Estimates from a network trained on simulations for real and hypothetical materials:

* junction between sodium tantalate and CaTi0.5Zr0.5O3, coherently strained to (001)-oriented CaTiO3: an ML model of a dielectric-dependent hybrid + spin-orbit coupling (remark: this method failed a lab check) valence-band edge of the first layer above that of the second layer -0.19 eV
* hexagonal CO2Sc2W (space group P63/mmc): ML-r2SCAN estimated band gap Eg 0.00 eV
* Cr on Si(111), with segregated O: ML-r2SCAN specific interfacial energy -0.43 J/m2
* tetragonal Br2F2La5NO4 (space group P42nm): ML-r2SCAN effective mass (holes) 3.13 m₀
* hexagonal LaCu2(10-10) on sulvanite-type copper tantalum telluride (110), lattice match 2: ML-r2SCAN+rVV10 (remark: this method failed a lab check) interfacial work of separation 1.64 J/m2
* gallium nitride covered by Zr0.8Sm0.2O1.38N0.35: ML-r2SCAN with hybrid band edges (remark: a learned potential made the glass; this method failed a lab check; 4f levels left out) CBO (insulator relative to the semiconductor) 0.95 eV
* orthorhombic C2CdO6Sr (space group Pmc21), temp. 300 K: ML-r2SCAN lattice contribution to thermal conductivity in the isotopically pure limit 1.61 W/m-K
* gallium nitride covered by Al0.9Lu0.1O1.5: ML-r2SCAN with hybrid band edges (remark: a learned potential made the glass; this method failed a lab check) CBO (insulator relative to the semiconductor) 2.45 eV
* junction between indium phosphide and ZnTe0.5Se0.5, coherently strained to (001)-oriented In0.5Al0.5As: ML-HSE06 + spin-orbit coupling (remark: this method failed a lab check) conduction-band edge of the second layer above that of the first layer 0.64 eV
* non-crystalline Se-Ga-S (8 at.% Ga and 5 at.% S, balance Se): ML-r2SCAN with HSE06's shift (remark: a learned potential made the glass; this method failed a lab check) estimated Eg (Tauc) 1.38 eV
* titanium in gold at 500 K: ML-r2SCAN ΔG_seg at grain boundaries -0.14 eV
* non-crystalline S-Zr-In-Te (37 at.% Zr, 19 at.% In and 6 at.% Te, balance S): ML-r2SCAN (remark: a learned potential made the glass) total dielectric constant (electronic + ionic) 24.2